Machine-learning estimates, not calculations

Cmce BaSiN2(010) on C2/c ZrMo2O8(001) / ML-r2SCAN+rVV10 / interface separation energy 0.7 J/m²
W(110) (Pm-3n) deposited on tetragonal La2BiO2(101) / ML-r2SCAN+rVV10 / interface separation energy 2.7 J/m²
trigonal PtSe2(0001) deposited on orthorhombic MoO3(100) / ML-r2SCAN+rVV10 (remark: this method failed a lab check: work of separation) / interface separation energy 0.2 J/m²
orthorhombic Nb2C(100) deposited on tetragonal NiF2(110) / ML-r2SCAN+rVV10 (remark: this method failed a lab check: work of separation) / interface separation energy 1.6 J/m²
cubic RuS2(100) deposited on cubic NaBr(110) / ML-r2SCAN+rVV10 / interface separation energy 0.5 J/m²
P6/mmm YB2(10-11) on P41212 Ti5Si4(101) / ML-r2SCAN+rVV10 / interface separation energy 2.8 J/m²
I4/mmm Pt2Si(101) on Pnma TcP3(100) / ML-r2SCAN+rVV10 (remark: this method failed a lab check: work of separation) / interface separation energy 2.2 J/m²
Fm-3m Ag(100) on Pm-3m LaPb3(111) / ML-r2SCAN+rVV10 / interface separation energy 1.6 J/m²
rhombohedral Ba3Nb2O8(0001) deposited on hexagonal LiNbO2(0001) / ML-r2SCAN+rVV10 / interface separation energy 1.5 J/m²
cubic FeRh(110) deposited on rhombohedral B6As(10-11) / ML-r2SCAN+rVV10 (remark: this method failed a lab check: work of separation) / interface separation energy 4 J/m²
cubic Nb3Al2C(100) deposited on orthorhombic GeS(001) / ML-r2SCAN+rVV10 (remark: this method failed a lab check: work of separation) / interface separation energy 1.8 J/m²
cubic NbN(100) deposited on tetragonal Cu2CdGeTe4(001) / ML-r2SCAN+rVV10 (remark: this method failed a lab check: work of separation) / interface separation energy 1.1 J/m²
P4/nmm PrOI(001) on P-3m1 La2O2S(01-11) / ML-r2SCAN+rVV10 / interface separation energy 0.2 J/m²
cubic Ca(111) deposited on orthorhombic InS(010) / ML-r2SCAN+rVV10 (remark: this method failed a lab check: work of separation) / interface separation energy 2.4 J/m²
hexagonal Zr(0001) deposited on hexagonal TiSe(10-10) / ML-r2SCAN+rVV10 / interface separation energy 2.5 J/m²
cubic V3Sb(110) deposited on cubic ScAl3(100) / ML-r2SCAN+rVV10 / interface separation energy 4.2 J/m²
tetragonal Ti5Se4(100) deposited on tetragonal NbPd3(001) / ML-r2SCAN+rVV10 / interface separation energy 1.9 J/m²
tetragonal NbPd3(112) deposited on tetragonal ZrH2(101) / ML-r2SCAN+rVV10 / interface separation energy 2.9 J/m²
orthorhombic LaBO3(101) deposited on tetragonal RbAlF4(001) / ML-r2SCAN+rVV10 / interface separation energy 0.4 J/m²
P63/mmc Pt2B(0001) on Fm-3m K2S(111) / ML-r2SCAN+rVV10 (remark: this method failed a lab check: work of separation) / interface separation energy 0.5 J/m²
Os(0001)/Y2SiO5(001) (X2 oxyorthosilicate structure) / ML-r2SCAN+rVV10 (remark: this method failed a lab check: a work of adhesion's change between two substrates) / work of interfacial separation per unit area 1.1 J/m²
hexagonal NbB2(10-11) deposited on cubic LaP(100) / ML-r2SCAN+rVV10 (remark: this method failed a lab check: work of separation) / interface separation energy 2 J/m²
cubic VTc(100) deposited on cubic MgSc2S4(100) / ML-r2SCAN+rVV10 (remark: this method failed a lab check: work of separation) / interface separation energy 1.9 J/m²
P6/mmm YbSi2(11-20) on R-3c Al2O3(0001) / ML-r2SCAN+rVV10 (remark: this method failed a lab check: work of separation) / interface separation energy 1.6 J/m²
cubic LuS(100) deposited on rhombohedral Bi3Se4(0001) / ML-r2SCAN+rVV10 / interface separation energy 1.1 J/m²
cubic BaMoO3(110) deposited on cubic Au(111) / ML-r2SCAN+rVV10 / interface separation energy 1 J/m²
Fd-3m LaRu2(110) on Pnma Ru4Si3(001) / ML-r2SCAN+rVV10 / interface separation energy 4.5 J/m²
R-3c ScBO3(10-14) on Ama2 Sr2SnS4(010) / ML-r2SCAN+rVV10 / interface separation energy 0.6 J/m²
Ir(111)/Si-terminated RuSi(111) (caesium chloride structure) / ML-r2SCAN+rVV10 (remark: this method has passed no lab check, and failed one on pairs that react) / work of interfacial separation per unit area 4.3 J/m²
rhombohedral CuInO2(01-12) deposited on trigonal TiS2(0001) / ML-r2SCAN+rVV10 / interface separation energy 0.7 J/m²
cubic RbI(110) deposited on monoclinic GdTaO4(001) / ML-r2SCAN+rVV10 / interface separation energy 0.4 J/m²
Fd-3m LuRh2(110) on Fm-3m CoSi2(110) / ML-r2SCAN+rVV10 / interface separation energy 4.2 J/m²